Formula  Functional  Rigid work of separation [J/m^2]
1L-MoSe2 supported on CoSi2(111)  ML-r²SCAN+rVV10  0.40
1L-HfS2 supported on NiAl(110)  ML-r²SCAN+rVV10  0.57
1L-WSi2N4 supported on Ag(100)  ML-r²SCAN+rVV10  0.43
1L-α-In2Se3 (tetrahedral In down) supported on NiAl(110)  ML-r²SCAN+rVV10  0.34
monolayer ZrSe2 on Ag(100)  ML-r²SCAN+rVV10  0.85
1L-ZrS3 supported on As(0001)  ML-r²SCAN+rVV10  0.30
monolayer h-BN on TiS2  ML-r²SCAN+rVV10  0.27
monolayer ZrNCl on Rh(100)  ML-r²SCAN+rVV10  0.54
1L-Bi2Se3 supported on Ti3C2Cl2  ML-r²SCAN+rVV10  0.23
1L-PtSe2 supported on Y(0001)  ML-r²SCAN+rVV10  3.20
1L-WSSe (Se side down) supported on Ag(100)  ML-r²SCAN+rVV10  0.66
1L-PdS2 supported on Mo(110)  ML-r²SCAN+rVV10  4.59
1L-WSSe (S side down) supported on VTe2  ML-r²SCAN+rVV10  0.29
1L-PtTe2 supported on Sn(101)  ML-r²SCAN+rVV10  0.53
1L-PtSe2 supported on Ti(10-11)  ML-r²SCAN+rVV10  5.02
monolayer MoSSe (S side down) on Al(100)  ML-r²SCAN+rVV10  0.49